Approximate values from a learned model for possibly hypothetical materials (not first-principles results).

1. K4As3PH6Ru3 (R-3c): ML-r2SCAN shifted to the HSE06 gap predicted offset of the absorption onset above the band gap 0.147 eV
2. Tl2Se2S (P-3): ML-r2SCAN+rVV10 shifted to the HSE06 gap ideal solar cell efficiency η (thickness L = 0.5 μm, direct absorption) 21.4 %
3. LaWSbO6 (P2_12_12_1): ML-r2SCAN Debye temperature from the mean phonon frequency 641 K
4. KLiO2 (Cmme): ML-r2SCAN polaronic binding energy of a conduction electron 226 meV
5. ScSbS4 (P-1), at a temperature of 300 K: ML-r2SCAN+rVV10 median relaxation time τ of the heat carriers 13.1 ps
6. FY6Al (P4/mmm): ML-r2SCAN unscreened Drude ħω_p 2.08 eV
7. glassy La0.56Al0.26Sc0.18O1.5: ML-r2SCAN+rVV10 (remark: a learned potential made the glass) average cation CN 5.90
8. NaCl (Fm-3m), at 300 K: ML-r2SCAN+rVV10 median speed of heat-carrying phonons 2.53 km s⁻¹